compound & functional & work per unit area to rigidly separate the interface [J m⁻²] \\
\hline
NbSe2/BiOBr monolayer junction & ML-r²SCAN+rVV10 & 0.23 \\
monolayer ZrS2 on Mg(0001) & ML-r²SCAN+rVV10 & 1.10 \\